Calculated results with some random noise added

approximate HSE06 gives Hf on Ga moving with a neighbouring V_Ga with charge -2 in GaSb (F-43m) (zinc-blende) (remark: At the lowest form or the saddle a carrier is only weakly bound, and spreads over much of the supercell) a long-range migration barrier (in all three dimensions) of 2.04 eV.
approximate r2SCAN predicts that Si(i) with charge 0 in fluorite CaF2 has a migration barrier (in all three dimensions) of 0.43 eV.